Machine-learning estimates, not calculations

## tantalum diboride (10-12) on a LiZn(110) substrate
surrogate r²SCAN+rVV10 results
separation work: 2.76 J m-2

## palladium(100) on a CaGeN2(001) substrate
surrogate r²SCAN+rVV10 results
remark: this method failed a lab check: work of separation
separation work: 2.74 J m-2

## Cu3Au(111) on top of SrO-terminated strontium titanate (001)
surrogate r²SCAN+rVV10 results
remark: this method failed a lab check: a work of adhesion's change between two substrates
ideal work of separation (W_sep): 0.82 J m-2

## I4/mmm Ba4Sb2O(001) on P21/m ZrSe3(001)
surrogate r²SCAN+rVV10 results
separation work: 0.67 J m-2

## PtCoO2(0001) on a strontium peroxide (001) substrate
surrogate r²SCAN+rVV10 results
remark: this method failed a lab check: work of separation
separation work: 2.95 J m-2

## LuPd(110) on a zinc oxide (10-10) substrate
surrogate r²SCAN+rVV10 results
remark: this method failed a lab check: work of separation
separation work: 2.21 J m-2

## titanium ditelluride (0001) on a tetragonal yttrium disilicide (001) substrate
surrogate r²SCAN+rVV10 results
separation work: 0.45 J m-2

## aluminum arsenide (100) on an indium phosphide (110) substrate
surrogate r²SCAN+rVV10 results
separation work: 1.16 J m-2

## BaAg2(011) on a zirconium disilicide (001) substrate
surrogate r²SCAN+rVV10 results
separation work: 1.37 J m-2

## hafnium dodecaboride (110) on a niobium diselenide (0001) substrate
surrogate r²SCAN+rVV10 results
separation work: 1.64 J m-2

## scandium(0001) on top of yttrium orthoaluminate (010)
surrogate r²SCAN+rVV10 results
remark: this method failed a lab check: a work of adhesion's change between two substrates
ideal work of separation (W_sep): 3.56 J m-2

## scandium monogermanide (010) on a sodium chloride (110) substrate
surrogate r²SCAN+rVV10 results
remark: this method failed a lab check: work of separation
separation work: 0.47 J m-2

## potassium auride oxide (100) on a lithium chloride (100) substrate
surrogate r²SCAN+rVV10 results
separation work: 0.26 J m-2

## Pt2B(0001) on a monoclinic molybdenum dioxide (100) substrate
surrogate r²SCAN+rVV10 results
separation work: 1.53 J m-2

## I4/mmm Gd2BiO2(101) on Pnma PbCl2(101)
surrogate r²SCAN+rVV10 results
remark: this method failed a lab check: work of separation
separation work: 1.04 J m-2

## P-3m1 MgI2(0001) on Pm-3m BaZrO3(110)
surrogate r²SCAN+rVV10 results
separation work: 0.27 J m-2